{"formula": "Ba4Mo3O12Sr", "sg": "No. 71", "xc": "ML-r2SCAN+U", "site magnetic moment (max.) [Bohr magnetons]": 0.8}